Rough figures, taken from calculations and perturbed at random

Formula	System	Method	Remark	Result
ferroelectric orthorhombic HfO2	Sr_Hf-Ti_Hf pair	approximate HSE06	the host may rearrange around Sr_Hf–Ti_Hf(+1); the host may rearrange around Sr_Hf(+1)	fixed-charge binding energy (q = +1) 0.72 eV
wurtzite GaN	B on Ga's site next to Li on Ga's site	approximate HSE06	-	energy gain upon B_Ga(0) + Li_Ga(0) → B_Ga–Li_Ga(0) 0.1 eV
silicon	substitutional Ag on the Si sublattice	approximate HSE06	-	location of ε(+1/0) above the valence band edge 0.38 eV